Estimates for ideal, clean interfaces

Calculations on a film of Co2MnSi(111) on Ho(10-11) with ML-predicted r2SCAN+rVV10 yield an ideal work of separation (W_sep) of 4.03 J m-2.
Calculations on I41/a HfGeO4(001) on Ibam Ba2ZnAs2(010) with ML-predicted r2SCAN+rVV10 yield an ideal work of separation (W_sep) of 0.72 J m-2.
With ML-predicted r2SCAN+rVV10, we obtain for a film of TaTe4(100) on RuSi(100) (remark: this method failed a lab check: work of separation) an ideal work of separation (W_sep) of 1.39 J m-2.
Calculations on a film of BaPd(010) on Zn(0001) with ML-predicted r2SCAN+rVV10 yield an ideal work of separation (W_sep) of 1.34 J m-2.
Calculations on Fm-3m Cu(111) on P-6m2 GaSe(0001) with ML-predicted r2SCAN+rVV10 (remark: this method failed a lab check: work of separation) yield an ideal work of separation (W_sep) of 0.61 J m-2.
With ML-predicted r2SCAN+rVV10, we obtain for C2/m Hf2Te(001) on P3121 Te(10-10) (remark: this method failed a lab check: work of separation) an ideal work of separation (W_sep) of 1.03 J m-2.
Calculations on a film of HoTl(111) on CaMg2N2(0001) with ML-predicted r2SCAN+rVV10 (remark: this method failed a lab check: work of separation) yield an ideal work of separation (W_sep) of 1.26 J m-2.
With ML-predicted r2SCAN+rVV10, we obtain for a film of Be(10-11) on ScAl3(110) an ideal work of separation (W_sep) of 2.66 J m-2.
With ML-predicted r2SCAN+rVV10, we obtain for a film of YIr2(111) on TiIr3(111) an ideal work of separation (W_sep) of 4.53 J m-2.
With ML-predicted r2SCAN+rVV10, we obtain for a film of SrSn2As2(0001) on δ-NbN(100) an ideal work of separation (W_sep) of 0.78 J m-2.
With ML-predicted r2SCAN+rVV10, we obtain for a film of Al(111) on YPd3(110) an ideal work of separation (W_sep) of 3.63 J m-2.
With ML-predicted r2SCAN+rVV10, we obtain for Im-3m Cs(100) on R-3m CuFeO2(01-12) (remark: this method failed a lab check: work of separation) an ideal work of separation (W_sep) of 0.76 J m-2.
Calculations on a film of VIr3(110) on CaF2(110) with ML-predicted r2SCAN+rVV10 (remark: this method failed a lab check: work of separation) yield an ideal work of separation (W_sep) of 1.33 J m-2.
Calculations on a film of Cd(10-10) on Ni3N(11-21) with ML-predicted r2SCAN+rVV10 yield an ideal work of separation (W_sep) of 2.53 J m-2.
With ML-predicted r2SCAN+rVV10, we obtain for a film of FeNi(101) on hexagonal Si3N4(10-10) (remark: this method failed a lab check: work of separation) an ideal work of separation (W_sep) of 2.86 J m-2.
Calculations on a film of ZrPtGe(001) on YF3(101) with ML-predicted r2SCAN+rVV10 (remark: this method failed a lab check: work of separation) yield an ideal work of separation (W_sep) of 0.87 J m-2.